In place of calculations or measurements, all entries below give a machine-learned model's estimate of what the named method would yield. Some random noise has been added.

The ML-estimated HSE06 functional places the association energy (energy released on pairing, with all species neutral) for the first-neighbour pair formed by one H atom in place of a host Si atom and substitutional Ni on the Ge site in SiGe, ordered as zinc blende (the real alloy is random) at 1.5 eV.
ML-estimated HSE06 | a pair of adjacent defects in Ge (Fd-3m) comprising an extra Cu atom between lattice sites and the Ti interstitial (remark: all defects neutral) | defect-pair binding energy | 1.03 eV
What does ML-estimated HSE06 give for the neutral-pair binding energy (positive when the pair is more stable than its separate neutral parts) of a single Ag interstitial in the first coordination shell of vanadium occupying one Si site in SiGe (F-43m)? about 2.13 eV.
ML-estimated HSE06 | interstitial Co and one Li atom in an interstitial position on neighbouring sites in Si (remark: all defects neutral) | binding energy | 1.05 eV
System: the 1NN complex of one Au atom in an interstitial position with substitutional Ca on the Si site in Si (Fd-3m); functional: ML-estimated HSE06; neutral complex binding energy: about 3.0 eV.
Based on ML-estimated HSE06, the binding energy (energy released when two neutral defects form a neutral pair) for the nearest-neighbour pair of substitutional Ca on the Si site and the Sc interstitial in silicon is estimated at 3.0 eV.
The association energy (energy released on pairing, with all species neutral) obtained with ML-estimated HSE06 for a single Pd atom replacing Si directly beside interstitial N in SiGe (F-43m) is 1.0 eV.
For substitutional Zn paired with substitutional vanadium on the Si site at nearest-neighbour distance in silicon, the association energy (energy released on pairing, with all species neutral) at the ML-estimated HSE06 level of theory is about 1.49 eV.
